Rough figures, taken from calculations and perturbed at random

According to approximate HSE06, an extra O atom between lattice sites and the O_i defect on neighbouring sites in β-Ga2O3 (C2/m) has an energy released by the reaction O_i(+1) + O_i(+1) → O_i–O_i(+2) of 0.45 eV.
According to approximate HSE06, a complex of Li occupying one Al site and the H interstitial at nearest-neighbour separation in wurtzite AlN has a binding energy with pair and constituents neutral of 5.24 eV.
According to approximate HSE06, the O_N-O_N complex in beta-Si3N4 (P63/m) (remark: some electrons of O_N–O_N(-3) may be the host's own; the host may rearrange around O_N(-1)) has a binding energy (positive if they attract) (O_N(-1) + O_N(-1) + e⁻ → O_N–O_N(-3)) of 1.12 eV.
At the approximate HSE06 level, Ge at a site normally held by Al adjacent to the Ga_Al substitutional defect in α-Al2O3 (R-3c) shows a E_B (neutral) of 0.01 eV.
At the approximate HSE06 level, a single W atom replacing Hf and a vacancy on the O sublattice on neighbouring sites in monoclinic HfO2 shows a binding energy, neutral complex from neutral partners of 0.99 eV.
According to approximate HSE06, the La_Zr-Mg_Hf pair in Hf0.5Zr0.5O2 in hafnia's polar orthorhombic form, with Hf and Zr in alternate (001) planes (remark: the host may rearrange around La_Zr–Mg_Hf(-1); the host may rearrange around Mg_Hf(0)) has an energy lowering upon pairing, La_Zr(-1) + Mg_Hf(0) → La_Zr–Mg_Hf(-1) of 1.3 eV.
At the approximate HSE06 level, N on O's site next to N on O's site in hafnon, HfSiO4 shows a binding energy (positive if they attract) (N_O(0) + N_O(0) → N_O–N_O(0)) of 1.32 eV.
According to approximate HSE06, a complex of In in place of one Ga atom and Se at an As site in zinc-blende GaAs has a Fermi-level-dependent binding energy at mid-gap of 0.23 eV.